Estimates, from a fitted model

For each compound: ML-estimated lattice thermal conductivity [W/m·K]; ML-estimated thermal conductivity [W m⁻¹ K⁻¹]; ML-estimated volume per atom [Å³]; ML-estimated formation enthalpy [eV/atom]
Cu0.1Tl0.9InTe2 = 0.346 0.41 32.0 -0.39
AlInOs2 = 9.4 45 15.15 -0.11
Pt0.99Rh0.01As2 = 19.0 15 17.66 -0.61
Cu3MnP7 = 4.40 3.4 15.54 -0.25
Ba3P4Ir2 = 2.89 3.8 24.2 -1.04
YCoSb = 4.08 2.4 20.2 -0.76
MgMn2As2 (space group P-3m1) = 4.42 4.6 19.91 -0.53
Zn2SmSb2 = 2.69 11 25.0 -0.58
NbDyC4 = 20.6 19 11.73 -0.36
Fe4HoY = 6.7 11 16.54 -0.14
RuPrP = 5.6 10 19.48 -1.13
BiAg2YbSe4 = 0.61 0.55 24.3 -0.76
CrSiS3 = 5.9 2.8 19.18 -0.86
Be2EuSb2 (space group P-3m1) = 6.7 6.6 22.8 -0.50
Cu0.01Bi2Se0.75Te2.25 = 0.88 0.9 32.5 -0.20